Neither calculated nor measured, every value below is a machine-learned model's estimate of what the named method would find. Some random noise has been added.

Within the ML-r2SCAN approximation, the segregation energy (energy change on moving the dopant from inside the semiconductor to its most stable interface site) for the Hf5Si3/Ge(001) interface with a substitutional Zn atom (remark: an idealized interface) takes the value about -1.14 eV.
For the dopant segregation energy (best interface site relative to the semiconductor interior, negative if the interface is preferred) for Bi at a site normally held by Si at the interface between Al (fcc) and SiGe(001) (remark: an idealized interface), the ML-r2SCAN value is -0.8 eV.
Next is ErSi on Ge(001) with the O interstitial at the interface (remark: an idealized interface), where ML-r2SCAN puts the segregation energy (minimum dopant energy over interface sites minus its energy within the semiconductor) at -2.5 eV.
The ML-r2SCAN result for the segregation energy (final minus initial energy as the dopant leaves the semiconductor interior for the best interface site) of one Cu atom in an interstitial position at the SiGe3(001) face beneath a layer of amorphous Y0.8Ta0.2O1.7 (remark: an idealized interface; a learned potential made the glass) is -0.6 eV.
For the segregation energy (best interface site versus semiconductor bulk, negative values favour pile-up) for an extra Ag atom between lattice sites located at the Ge(001)/PtAl2 (relaxed from COD 9009032) boundary (remark: an idealized interface), the ML-r2SCAN value is about -1.7 eV.
Going by ML-r2SCAN, the segregation energy (energy change on moving the dopant from inside the semiconductor to its most stable interface site) for substitutional As where Ir meets Si(111) (remark: an idealized interface) should be -0.55 eV.
At the ML-r2SCAN level, the segregation energy (dopant energy at the best interface site minus that inside the semiconductor) for the Au/Ge(111) interface with an interstitial O atom (remark: an idealized interface) is -0.4 eV.
Here the dopant segregation energy (positive if the dopant prefers the semiconductor interior to every interface site) for an interstitial Cr atom at the boundary between SiGe(001) and a film of amorphous Ti0.8Si0.2O2 (remark: an idealized interface; a learned potential made the glass) is given by ML-r2SCAN as -0.6 eV.
Entry for interstitial Au at the Ge(111) face beneath a layer of TiGe2 (remark: an idealized interface): ML-r2SCAN minimum segregation energy (interface minus semiconductor interior, at the most favourable site) = about -2.1 eV.
Property: segregation energy (final minus initial energy as the dopant leaves the semiconductor interior for the best interface site); system: a single Ru interstitial at the plane of contact between NbAu2 and Si(111) (remark: an idealized interface); ML-r2SCAN value: -1.7 eV.
Estimated interface segregation energy (lowest-energy interface site minus semiconductor bulk site) for the amorphous Sn0.6Zn0.4O1.6/Si(001) interface with a substitutional Bi atom (remark: an idealized interface; a learned potential made the glass) (ML-r2SCAN): -1.68 eV.
Within the ML-r2SCAN approximation, the segregation energy (final minus initial energy as the dopant leaves the semiconductor interior for the best interface site) for an extra B atom between lattice sites at the interface of Ir on Ge(001) (remark: an idealized interface) takes the value -3.22 eV.
